Estimates, from a fitted model

# ML-estimated Debye characteristic temperature [K]; ML-estimated formation enthalpy [eV/atom]
Cd5Rb3Cl13 is 170, -1.6
SnCa2C is 300, -0.42
La4In3Ni2 is 210, -0.54
Na2ZnI4 (I-4) is 110, -1.2
InCo5Si is 360, -0.17
AuFeK2Cl7 is 160, -1.3
KP2Ir2 (I4/mmm, #139) is 250, -0.69
Y9Os8Tm26 is 200, -0.28
B4Pt3Nb16 (C2/m) is 400, -0.46
FeP4Ru4 is 440, -0.56
Yb3Si3Nb30Ge4 is 300, -0.32
Fe2Sb (P4/nmm, #129) is 260, 0.02
Ge0.92As0.08S2 is 240, -0.41
Y5Cu2 is 220, -0.17
SiNi3Sn2 is 340, -0.34
YRh2Pb is 250, -0.65
SnMgBa2O6 is 440, -2.6
H3O6SbZn2 is 410, -1.5
TbSi4Mo is 500, -0.52
Sr2CuSe0.66W0.34O6 is 380, -2.2
TmSiPd is 290, -1.0
NiNdOP is 310, -2.1
NbAlBa2S6 is 280, -1.7
Br3N is 120, 0.20
Nb0.92Zr0.08 is 250, -0.03
Rh2CoTa is 420, -0.44
La0.94Nd0.06FeAsO0.85 is 310, -1.9
YbPd2Ge (Fm-3m) is 190, -0.9
Na0.3Ag0.7I is 100, -0.63
Mn3Ir2Ge is 330, -0.35
P3S is 260, -0.16
Tb2Bi2Cu2YO4 is 230, -2.2